compound & space group & case & theory & Em [eV] \\
\hline
orthorhombic Rb4AuOI & Cmcm & Va_I migration, ion charge: 2, path: the easiest & ML-HSE06 on a learned potential's paths & 0.88 \\
rhombohedral Zn2ScTe4 (zinc scandium telluride) & R-3m & Va_Te migration, path: the easiest & ML-r2SCAN+rVV10 on a learned potential's paths & 0.88 \\
orthorhombic CdZrO3 (cadmium zirconium oxide) & Amm2 & Va_Cd migration, ion charge: 2, path: the easiest & ML-HSE06 on a learned potential's paths & 1.68 \\
rhombohedral Li2HgSnTe4 (lithium mercury tin telluride) & R32 & diffusion of interstitial Li, path: the easiest & ML-r2SCAN+rVV10 on a learned potential's paths & 0.33 \\
Mg3ZrO5 & Pc & O migration by the interstitial mechanism, path: the easiest & ML-r2SCAN on a learned potential's paths & 0.93 \\
orthorhombic Ba2ZnP2 (barium zinc phosphide) & Ibam & diffusion of interstitial P, ion charge: 2, path: the easiest & ML-r2SCAN on a learned potential's paths & 0.71 \\
PbBiO2I & Cmcm & Pb migration by the vacancy mechanism, charge: 2, path: the easiest & ML-r2SCAN on a learned potential's paths & 1.79 \\
monoclinic CaYCuO3 (calcium yttrium copper oxide) & P2_1/m & Va_O migration, ion charge: -2, path: the easiest & ML-r2SCAN on a learned potential's paths & 0.97 \\
monoclinic Nd3Si2O8Br & C2/c & diffusion of interstitial Br, ion charge: -1, path: the easiest & ML-r2SCAN on a learned potential's paths & 0.19 \\
NiPo & P42/m & Ni migration by the interstitial mechanism, charge: 2, path: the easiest & ML-HSE06 on a learned potential's paths & 0.58 \\
Bi2O3 & Pnma & O migration by the vacancy mechanism, charge: -2, path: the easiest & ML-r2SCAN+rVV10 on a learned potential's paths & 0.45 \\
V2LiBi & I4/mmm & V migration by the vacancy mechanism, path: the easiest & ML-r2SCAN on a learned potential's paths & 1.30 \\